Estimates from a network trained on simulations for real and hypothetical materials.

LaAuSe₂ [Pbcm], (110) surface plane, from the bulk band edges
functional: ML-hybrid DFT (HSE06)
valence band maximum below the vacuum level: 5.52 eV

Tl₂CdTe₂ [Ibam], evaluated at temperature T = 300 K
functional: ML-DFT (r2SCAN)
isotope-pure lattice thermal conductivity (LTC): 0.39 W/mK

rhodium(IV) fluoride [Fdd2]
functional: ML-DFT (r2SCAN)
remark: without LO-TO splitting
ω_max(Γ): 677 cm⁻¹

Bi2OsO6 [P-1], (112) surface
functional: ML-DFT-PBEsol
E_vac − EF: 5.64 eV

Lu2O2(O2) [C2/m], Cl on O's site
functional: ML-hybrid DFT (HSE06)
remark: further charges may be stable
transition level ε(+/0) measured from the VBM: 2.31 eV

Na₄NTi₂O₇·2H₂O [P-4], neutral Na monovacancy, Na-rich
functional: ML-r2SCAN+rVV10
formation energy E_f: 3.89 eV

Ba₂LaTaO₆ [C2/m]
functional: ML-DFT (r2SCAN)
total (electronic + ionic) dielectric constant: 39.6

CsK₂SbS₄ [I-42m]
functional: ML-HSE06 with spin-orbit coupling where it matters, averaged at 300 K, over all directions
HSE06 mean hole effective mass mh*: 2.68 mₑ

Sn [I41/amd], dilute Ga solute
functional: ML-DFT (r2SCAN)
ΔH_sol (elemental solute reference): 0.26 eV

kesterite Cu₂ZnGeTe₄, Pd substituting for Ge
functional: ML-hybrid DFT (HSE06)
remark: further charges may be stable
acceptor ionization energy (0/-): 0.25 eV

interface of AlGaN (Al content 62.5%) with MgZnO (Mg content 37.5%), coherently strained to (0001)-oriented ZnO
functional: ML-HSE06+SOC
remark: this method failed a lab check
ΔEv (Al₀.₆₂₅Ga₀.₃₇₅N relative to Mg₀.₃₇₅Zn₀.₆₂₅O): 0.02 eV

Dy₃GaSe₆ [Cmc2₁]
functional: ML-r2SCAN+rVV10
CBM effective mass: 0.67 mₑ

Ti2Mn2GaZnGe2 [P-1]
functional: ML-DFT (r2SCAN)
K0: 101 GPa

SiO₂-SrO-La₂O₃ glass (molar ratio 69.1:24.5:6.4)
functional: ML-DFT (r2SCAN)
remark: a learned potential made the glass
energy of formation: -3.14 eV per atom

amorphous Sb27As24Se49
functional: ML-DFT (r2SCAN)
remark: a learned potential made the glass
static dielectric constant: 20.9

MgZnAs₄ [P222₁], evaluated at temperature T = 300 K
functional: ML-r2SCAN+rVV10
isotope-pure lattice thermal conductivity (LTC): 6.2 W/mK

MgAlPS [Im-3m]
functional: ML-r2SCAN+rVV10
K0: 71 GPa

Lu(IO₃)₃ [P2₁/c], carriers: both
functional: ML-HSE06 with spin-orbit coupling where it matters, over all directions
CBM effective mass: 1.97 mₑ

MgIn on Cd2SeTe(001)
functional: ML-DFT (r2SCAN)
specific interfacial energy: -0.44 J/m2

RaSi₂S₅ [I-42d], temperature: 300
functional: ML-r2SCAN+rVV10
κL (avg., isotopically pure, 300 K, r2SCAN-BTE): 1.26 W/mK

Se₆₆Sb₂₁Si₁₃ glass
functional: ML-hybrid DFT (HSE06)
remark: a learned potential made the glass
estimated bandgap energy with band tails omitted: 2.20 eV

Si₅₃Te₃₃Sb₈Se₆ glass
functional: ML-r2SCAN+rVV10
remark: a learned potential made the glass
modulus of elasticity: 36.7 GPa

MnZnF₅ [C2/c]
functional: ML-DFT (r2SCAN)
formation energy per atom: -2.67 eV per atom

eulytite-type Bi₄Ge₃O₁₂(100) deposited on orthorhombic HfGeTe₄(010)
functional: ML-r2SCAN+rVV10
remark: this method failed a lab check
work of separation W_sep: 0.30 J/m2

interface of InAsP (P content 62.5%) with MgS, coherently strained to (110)-oriented InAs
functional: ML-HSE06+SOC
remark: this method failed a lab check
ΔEc (MgS relative to InAs₀.₃₇₅P₀.₆₂₅): 1.02 eV

Sr₄Sb₂O [I4/mmm]
functional: ML-hybrid DFT (HSE06)
estimated E_gap: 1.57 eV

interface of β-(Al₀.₆₂₅Ga₀.₃₇₅)₂O₃ with β-Ga₂O₃, coherently strained to (−201)-oriented β-Al₀.₂₅Ga₁.₇₅O₃
functional: an ML model of a dielectric-dependent hybrid+SOC
remark: this method failed a lab check
ΔEv (β-Al₁.₂₅Ga₀.₇₅O₃ relative to β-Ga₂O₃): -0.27 eV

bismuth oxysulphide [I4/mmm], (103) surface plane
functional: ML-DFT (r2SCAN)
surface formation energy: 0.51 J/m2

Pd21Zn8 [I41/a], Zn and Pd on each other's sites, charge: 0
functional: ML-DFT (r2SCAN)
ΔE for site exchange of a nearby atom pair: 0.22 eV

ScMn₂Pd₈ [C2/m], (001) surface plane
functional: ML-DFT (r2SCAN)
E_vac − EF: 4.53 eV

Sr3GaSn6 [Cmmm]
functional: ML-DFT (r2SCAN)
estimated E_gap: 0.00 eV

YCoZn [C2/m], (10-1) surface
functional: ML-DFT (r2SCAN)
E_vac − EF: 3.35 eV